Values estimated by a neural network for known or invented materials:

Compound & Method & Remark & Schottky barrier to the conduction band [eV] \\
\hline
ML Bi$_2$Se$_3$ in contact with Au (100) & ML-r²SCAN+rVV10 with HSE06 band edges & this method failed a lab check & -0.7 \\